Formula, Symmetry, Case, Theory, Result
kappa-phase Hf₉Mo₄Fe (112̄3), -, -, ML-RPBE, RPBE adsorption energy of H -1.0 eV
Nb8Co5NiPt, I4mm, (103) surface, an ML model of the study of adsorption in HSE06 (starting from r2SCAN+rVV10's structures), hybrid-DFT (HSE06) adsorption energy for *H -1.1 eV
B2 CoBe (100), -, -, ML-r2SCAN, E_ads(H) from r2SCAN -0.7 eV
orthorhombic C1 Sr1 Ti1 (001), Pmmn, -, ML-RPBE, RPBE adsorption energy of H -0.6 eV